Surrogate-model predictions

Within estimated r2SCAN+rVV10, a CsCl-type TiTc(110)/orthorhombic Nb2B3(010) junction is found to have a work of separation of 4.4 J/m².